Machine-learning estimates.

At the ML-r2SCAN with HSE06 band edges level, interstitial As in PdAs2F8 (space group C2/m) (remark: further charges may be stable) shows a (+/0) defect level above the top of the valence band of 2.12 eV.

According to ML-r2SCAN+rVV10 with HSE06 band edges, a Cr_Sn center in cadmium tin phosphide (space group I-42d) (remark: further charges may be stable) has a (+/0) defect level above the top of the valence band of 0.08 eV.

According to ML-HSE06 hybrid DFT, an O_P center in MgGeAsP (space group I212121) (remark: further charges may be stable) has a (+/0) defect level above the top of the valence band of 0.57 eV.

At the ML-r2SCAN with HSE06 band edges level, a V_Ga center in ordered Ga0.25Al0.75As (space group P-43m) (remark: further charges may be stable) shows a (+/0) defect level above the top of the valence band of 0.47 eV.

At the ML-DD-RSH-CAM level, a V_O center in AgZnTaO4 (space group I-4) (remark: further charges may be stable) shows a (+/0) defect level above the top of the valence band of 2.77 eV.

According to ML-DD-RSH-CAM, Li on Ra's site in BaRa2H6 (space group I4/mmm) (remark: further charges may be stable) has a (+/0) defect level above the top of the valence band of 1.18 eV.

At the ML-HSE06 hybrid DFT level, a V_Ru center in TaRuP (space group F-43m) (remark: further charges may be stable) shows a (+/0) defect level above the top of the valence band of 1.14 eV.

According to ML-r2SCAN with HSE06 band edges, a Nb_Ti center in Ni2Ti3O8 (space group C2/m) (remark: further charges may be stable) has a (+/0) defect level above the top of the valence band of 3.19 eV.

At the ML-HSE06 hybrid DFT level, a Mg_Se center in magnesium selenide (space group F-43m) (remark: further charges may be stable) shows a (+/0) defect level above the top of the valence band of 2.72 eV.

According to ML-DD-RSH-CAM, W on Nd's site in NdCuW2O8 (space group P-1) (remark: further charges may be stable; 4f levels left out) has a (+/0) defect level above the top of the valence band of 2.01 eV.

According to ML-r2SCAN with HSE06 band edges, a Cl_O center in CaZn3O4 (space group Cm) (remark: further charges may be stable) has a (+/0) defect level above the top of the valence band of 2.95 eV.

At the ML-HSE06 hybrid DFT level, an I_Se center in ScSe2 (space group C2/m) (remark: further charges may be stable) shows a (+/0) defect level above the top of the valence band of 0.90 eV.

At the ML-r2SCAN with HSE06 band edges level, a Li_i center in lead uranate (space group Pbcm) (remark: further charges may be stable) shows a (+/0) defect level above the top of the valence band of 2.07 eV.

According to ML-r2SCAN+rVV10 with HSE06 band edges, a V_Cl center in AgTcCl5 (space group P-1) (remark: further charges may be stable) has a (+/0) defect level above the top of the valence band of 0.93 eV.

At the ML-DD-RSH-CAM level, a Ca_i center in BaCa2P2 (space group P-3m1) (remark: further charges may be stable) shows a (+/0) defect level above the top of the valence band of 2.51 eV.

At the ML-r2SCAN with HSE06 band edges level, a H_i center in Sr2BiV3O11 (space group P-1) (remark: further charges may be stable) shows a (+/0) defect level above the top of the valence band of 2.71 eV.

According to ML-DD-RSH-CAM, a Ti_W center in La2W2O9 (space group P-1) (remark: further charges may be stable) has a (+/0) defect level above the top of the valence band of 2.12 eV.

At the ML-HSE06 hybrid DFT level, Al on Mg's site in MgCd2HgSe4 (space group Cmcm) (remark: further charges may be stable) shows a (+/0) defect level above the top of the valence band of 1.50 eV.

According to ML-DD-RSH-CAM, a H_i center in Ag2MoSe4 (space group P-42m) (remark: further charges may be stable) has a (+/0) defect level above the top of the valence band of 0.62 eV.

According to ML-HSE06 hybrid DFT, Ca on Cs's site in CsRbNaBi (space group P-3m1) (remark: further charges may be stable) has a (+/0) defect level above the top of the valence band of 0.61 eV.

According to ML-DD-RSH-CAM, Si on Al's site in GaAl2N3 (space group Cc) (remark: further charges may be stable) has a (+/0) defect level above the top of the valence band of 5.21 eV.

At the ML-r2SCAN with HSE06 band edges level, an Y_Ca center in BaCaCdP2 (space group Cmc21) (remark: further charges may be stable) shows a (+/0) defect level above the top of the valence band of 1.24 eV.

According to ML-HSE06 hybrid DFT, Sn on In's site in Cu2InBSe4 (space group I-4) (remark: further charges may be stable) has a (+/0) defect level above the top of the valence band of 1.22 eV.

According to ML-r2SCAN with HSE06 band edges, an O_i center in C9H13Cl2NO2 (space group P21) (remark: further charges may be stable) has a (+/0) defect level above the top of the valence band of 0.61 eV.

At the ML-r2SCAN with HSE06 band edges level, Zr on Zn's site in ZnBe2Se3 (space group Cc) (remark: further charges may be stable) shows a (+/0) defect level above the top of the valence band of 2.11 eV.

At the ML-HSE06 hybrid DFT level, a H_O center in cuprite (cuprous oxide) (remark: further charges may be stable) shows a (+/0) defect level above the top of the valence band of 0.25 eV.

According to ML-r2SCAN+rVV10 with HSE06 band edges, a Li_i center in NaLi3Ga4Te8 (space group P-1) (remark: further charges may be stable) has a (+/0) defect level above the top of the valence band of 1.99 eV.

According to ML-DD-RSH-CAM, a V_F center in Ca2(BO3)F (space group Pnma) (remark: further charges may be stable) has a (+/0) defect level above the top of the valence band of 5.96 eV.

At the ML-HSE06 hybrid DFT level, a Ga_i center in ordered Ga0.875In0.125Sb (space group F-43m) (remark: further charges may be stable) shows a (+/0) defect level above the top of the valence band of 0.66 eV.

According to ML-HSE06 hybrid DFT, a Ca_Ga center in Sr2GaSbO6 (space group I4/m) (remark: further charges may be stable) has a (+/0) defect level above the top of the valence band of 0.18 eV.

According to ML-HSE06 hybrid DFT, Ag incorporated on the N sublattice in SrTiN2 (space group P4/nmm) (remark: further charges may be stable) has a (+/0) defect level above the top of the valence band of 1.44 eV.

According to ML-HSE06 hybrid DFT, a S_N center in Zn2AlO2N (space group Cmc21) (remark: further charges may be stable) has a (+/0) defect level above the top of the valence band of 3.33 eV.